Compound  Functional  Free energy of segregation to grain boundaries [eV]
magnesium in copper at 700 K  ML-r²SCAN  -0.45
Li in Cu at 650 K  ML-r²SCAN  -0.24
tellurium in copper at 900 K  ML-r²SCAN  -0.91
Zr in Ir at 550 K  ML-r²SCAN  -0.78
indium in silver at 500 K  ML-r²SCAN  -0.13
cadmium in tantalum at 550 K  ML-r²SCAN  -0.42
ruthenium in tantalum at 600 K  ML-r²SCAN  -0.44
Hg in Al at 900 K  ML-r²SCAN  -0.42
iodine in gold at 700 K  ML-r²SCAN  -0.67
rhenium in molybdenum at 450 K  ML-r²SCAN  -0.35
Au in Ti at 900 K  ML-r²SCAN  -0.33
Li in an hcp Co matrix (T = 500 K)  ML-r²SCAN  -0.21
tantalum in nickel at 700 K  ML-r²SCAN  -0.51
beryllium in iridium at 450 K  ML-r²SCAN  -0.69
antimony in copper at 850 K  ML-r²SCAN  -0.71
S in Cu at 650 K  ML-r²SCAN  -0.97